Values estimated by a neural network:

Calculations on Ti on the Al site in Al2MgSiN4 in I-42m, no. 121 (in the growth limit that most favours this defect) with ML-r2SCAN with HSE06 band edges (remark: further charges may be stable) yield a formation energy for EF in the middle of the band gap of 0.61 eV.